Formula	Space group	Theory	Result
WHf7O16	P1	ML-HSE06	electronic permittivity 4.61
CdMgSi2As4	I-4	ML-r²SCAN	electronic permittivity 9.9
V2PO4F	I41/amd, tetragonal	ML-r2SCAN+U and HSE06	electronic permittivity 3.17
ZrGd2O5	P4/n, tetragonal	ML-r2SCAN+U and HSE06	electronic permittivity 4.06
Nb2CuSr3O9	C2/m, monoclinic	ML-HSE06	electronic permittivity 4.35
SrRaSiS4	P21/m, monoclinic	ML-r2SCAN and r2SCAN+rVV10	electronic permittivity 4.41
barium cyanamide	I4/mcm, tetragonal	ML-r2SCANh	electronic permittivity 3.52
FeCuF5	P-1, triclinic	ML-r2SCAN+U and HSE06	electronic permittivity 2.47
Ag2In2CdZnSe6	C2221, orthorhombic	ML-r²SCAN	electronic permittivity by r2SCAN 7.58
NiCuY2K4F14	P-1, triclinic	ML-HSE06	electronic permittivity 2.09
Fe5Pb3P2O16	P-3m1, trigonal	ML-HSE06	electronic permittivity 4.65
LiK2AsO4	Cmc21, orthorhombic	ML-r²SCAN	electronic permittivity 2.51
PuS2I2	C2/m, monoclinic	ML-r²SCAN	electronic permittivity by r2SCAN 5.83
Hg4Cd2Na3Rb3I18	C2, monoclinic	ML-r2SCAN and r2SCAN+rVV10	electronic permittivity 3.92
GaSc2Fe4MnY8O24	P21/c, monoclinic	ML-HSE06	electronic permittivity 4.45
Cs10Ba3Ca2Ta10O35	C2/c	ML-HSE06	electronic permittivity 3.11
Ge2ClF3	P213, cubic	ML-r²SCAN	electronic permittivity 3.28
MgZn2Te3	Cc	ML-r²SCAN	electronic permittivity by r2SCAN 6.70
WYO4Br	C2/m, monoclinic	ML-HSE06, on the structure from r2SCAN+U+rVV10	electronic permittivity 3.44
RuAl2O5	Cmcm, orthorhombic	ML-r²SCAN	electronic permittivity by r2SCAN 5.67
TlWSbO6	Ima2	ML-r²SCAN	electronic permittivity 4.48
FeNb2O6	Pbcn	ML-HSE06	electronic permittivity 5.17
potassium tungstate	Pnma, orthorhombic	ML-HSE06	electronic permittivity 2.48
Ti3SnO8	P2	ML-HSE06	electronic permittivity 5.23
Ag2ZnSnTe4	I-4	ML-HSE06	electronic permittivity 9.5
TaLaNaCsO5	P-1, triclinic	ML-r²SCAN	electronic permittivity 3.37
Ca2Hf3S8	C2/m	ML-r²SCAN	electronic permittivity by r2SCAN 5.91
Zr3SnO8	P-1	ML-HSE06	electronic permittivity 4.41
Na2Ti6O13	Pnnm	ML-HSE06	electronic permittivity 4.23
Bi4Sn2MnMgS12	P-31c, trigonal	ML-r2SCAN and r2SCAN+rVV10	electronic permittivity 9.0
NaSr2LiCo2F12	P-1	ML-r2SCAN+U and HSE06	electronic permittivity 2.23
Hf2PdO6	P-1	ML-HSE06	electronic permittivity 5.67